Neural-network predictions for known or invented materials:

Q: What does ML-HSE06 + SOC give for Al$_{0.5625}$Ga$_{0.4375}$As$_{0.375}$Sb$_{0.625}$/MgTe$_{0.4375}$S$_{0.5625}$, coherently strained to (001)-oriented InAs (remark: this method failed a lab check)?
A: The conduction band offset ΔE$_c$ (positive if lower in the first layer) is 0.25 eV.

Task: estimate the ML-HSE06 + SOC result for Sn$_{0.125}$Ge$_{0.875}$/Al$_{0.1875}$Ga$_{0.8125}$P$_{0.5}$As$_{0.5}$, coherently strained to (001)-oriented Si$_{0.9375}$Ge$_{0.0625}$ (remark: this method failed a lab check).
Answer: conduction band offset ΔE$_c$ (positive if lower in the first layer) 0.21 eV

Task: estimate the ML-HSE06 + SOC result for Ge$_{0.1875}$Si$_{0.8125}$/Ge$_{0.84375}$Si$_{0.15625}$, coherently strained to (110)-oriented GaAs (remark: this method failed a lab check).
Answer: conduction band offset ΔE$_c$ (positive if lower in the first layer) 0.36 eV

Task: estimate the ML-HSE06 + SOC result for Si0.09375Ge0.90625/Si0.375Ge0.625 on Ge(001) (remark: this method failed a lab check).
Answer: conduction band offset ΔE$_c$ (positive if lower in the first layer) -0.23 eV

Task: estimate the ML-HSE06 + SOC result for Al$_{0.0625}$Ga$_{0.9375}$As$_{0.1875}$Sb$_{0.8125}$/Ga$_{0.25}$In$_{0.75}$As, coherently strained to (110)-oriented Hg$_{0.3125}$Cd$_{0.6875}$Se (remark: this method failed a lab check).
Answer: conduction band offset ΔE$_c$ (positive if lower in the first layer) -0.74 eV

Task: estimate the ML-HSE06 + SOC result for Ge$_{0.78125}$Si$_{0.21875}$/Si$_{0.875}$Ge$_{0.09375}$Sn$_{0.03125}$, coherently strained to (001)-oriented In$_{0.25}$Al$_{0.75}$P (remark: this method failed a lab check).
Answer: conduction band offset ΔE$_c$ (positive if lower in the first layer) -0.50 eV

Task: estimate the ML-HSE06 + SOC result for Cd$_{0.4375}$Zn$_{0.5625}$S/AlSb$_{0.375}$As$_{0.625}$, coherently strained to (001)-oriented GaAs (remark: this method failed a lab check).
Answer: conduction band offset ΔE$_c$ (positive if lower in the first layer) 0.36 eV

Task: estimate the ML-HSE06 + SOC result for Si0.71875Ge0.21875Sn0.0625/Si0.9375Ge0.0625 on Ge(001) (remark: this method failed a lab check).
Answer: conduction band offset ΔE$_c$ (positive if lower in the first layer) -0.27 eV

Q: What does ML-HSE06 + SOC give for In0.375Ga0.625P/MgS0.4375Se0.5625 on InP(001) (remark: this method failed a lab check)?
A: The conduction band offset ΔE$_c$ (positive if lower in the first layer) is 0.60 eV.

Q: What does ML-HSE06 + SOC give for InP/In$_{0.75}$Ga$_{0.25}$As$_{0.3125}$P$_{0.6875}$, coherently strained to (001)-oriented GaAs (remark: this method failed a lab check)?
A: The conduction band offset ΔE$_c$ (positive if lower in the first layer) is -0.05 eV.

Q: What does ML-HSE06 + SOC give for Ga$_{0.625}$In$_{0.375}$P/In$_{0.1875}$Ga$_{0.8125}$As$_{0.8125}$P$_{0.1875}$, coherently strained to (001)-oriented GaSb (remark: this method failed a lab check)?
A: The conduction band offset ΔE$_c$ (positive if lower in the first layer) is -0.26 eV.

Task: estimate the ML-HSE06 + SOC result for Ga$_{0.5}$In$_{0.5}$As/Al$_{0.75}$Ga$_{0.25}$As$_{0.5625}$Sb$_{0.4375}$, coherently strained to (001)-oriented InP (remark: this method failed a lab check).
Answer: conduction band offset ΔE$_c$ (positive if lower in the first layer) 0.94 eV